Estimated by a model fitted to DFT

compound & symmetry & system & theory & binding energy of the complex for Ca(In)^{-1} + Ga(P)^{+2} -> (Ca(In)-Ga(P))^{+1} (positive = bound) [eV] \\
\hline
zinc-blende InP & F-43m & Ca on In's site next to Ga on P's site & ML-predicted DFT-HSE06 & 1.01 \\